## non-crystalline Al23As4S73
an ML model of a learned potential results
density: 2.2 g/cm³

## amorphous Ho0.9Ba0.1O1.45 on 4H-SiC
ML-r2SCAN with hybrid band edges results
remark: a learned potential made the glass; this method failed a lab check; 4f levels left out
electron barrier: -0.2 eV

## amorphous Al0.9In0.1O1.5/4H-SiC gate stack
ML-r2SCAN with hybrid band edges results
remark: a learned potential made the glass; this method failed a lab check
electron barrier: 0.0 eV

## Zn0.5625Cd0.4375Se/Al0.3125Ga0.6875As0.875Sb0.125 heterojunction on InP(110)
ML-HSE06 + SOC results
remark: this method failed a lab check
hole barrier from the first layer into the second: -1.0 eV

## Ba2TiSe4 (space group P21/m), (102) surface
ML-r2SCAN+rVV10 results
surface energy: 0.4 J/m²

## Bi2CuTiO6 (space group P21/c), diffusion of interstitial O, path: the easiest
ML-HSE06 on a learned potential's paths results
migration barrier: 1.1 eV

## MgZr2ScFe2Cu2 (space group P4/mmm)
ML-DFT-r2SCAN results
formation energy: 0.0 eV per atom

## Hf (space group P6/mmm), dilute Y solute
ML-DFT-r2SCAN results
heat of solution from its element: 0.6 eV

## KCeAgSe3 (space group Cmcm)
ML-DFT-HSE06 results
predicted band gap: 1.6 eV

## In0.25Ga0.75P/In0.0625Al0.9375P heterojunction on GaAs(001)
ML-HSE06 + SOC results
remark: this method failed a lab check
hole barrier from the first layer into the second: 0.5 eV

## Pd9CuSb2 (space group P4/mmm), (101) surface plane
ML-DFT-r2SCAN results
surface energy: 1.4 J/m²

## NaHf2Ti3NbO13 (space group P-1), (100) surface plane
ML-DFT-r2SCAN results
ionization potential: 7.1 eV